amorphous Ge28Sb39Te12S21 by ML-r2SCAN+D3 (remark: a learned potential made the glass) => formation energy per atom (ΔE_f) 0.0 eV/atom
amorphous Si0.68Al0.32O1.503N0.225 by ML-r²SCAN (remark: a learned potential made the glass) => formation energy per atom (ΔE_f) -2.7 eV/atom